Compound  Symmetry  System  Method  Surface energy [J/m2]
Cs2RbAsTe3  C2/c  (001) surface  ML-r2SCAN meta-GGA  0.1
SrCl2  R-3m  (01-18) surface  ML-r²SCAN+rVV10  0.3